SrGe10In2 (Fmmm) was studied in ML-r2SCAN, where its predicted bandgap equals 0.00 eV.
an Ag(001) coating on BaWO4(101) was studied in ML-r2SCAN+rVV10 with HSE06 band edges, where its Schottky barrier height for electrons equals 2.66 eV.